Properties predicted by machine learning for possibly hypothetical materials (not first-principles results).

Calculations on Y in Cu at 400 K with ML-r2SCAN yield a ΔG_seg at grain boundaries of -1.47 eV. With ML-r²SCAN+rVV10, we obtain for Rb₂Ge₃PdI₅Br₂F₃ (space group No. 63) a CBM effective mass of 0.60 m_e. With ML-r²SCAN+rVV10 with HSE06 band edges, we obtain for an orthorhombic Ta₃S₂(010)/cubic Ge(110) Schottky contact (remark: this method failed a lab check) an Ec − EF at the interface of 0.65 eV. Calculations on amorphous Ge47Sb16Te37 with an ML model of a learned potential yield a density ρ of 5.46 g/cc.